Predictions of a model fitted to DFT for real and hypothetical materials (not simulated directly).

Calculations on Pnma PtSi(011) on Cmc21 Ca3Ti2O7(100), fit 2 with ML-r²SCAN+rVV10 (remark: this method failed a lab check) yield an ideal work of separation of 1.62 J/m^2.
Calculations on the Se$_{\mathrm{i}}$ defect in Sc$_2$GeSe$_4$ [R$\bar{3}$m] with ML-DD-RSH-CAM (remark: further charges may be stable) yield a (+/0) thermodynamic transition level above the valence band edge of 0.23 eV.
With ML-r2SCAN meta-GGA, we obtain for the (010) face of TiP$_2$O$_7$ [Cm] (from the bulk band edges) an ionization potential of 9.74 eV.
With ML-r²SCAN+U, we obtain for CaSeO$_4$ [Pmn2$_1$] an electron effective mass of 0.58 m_0.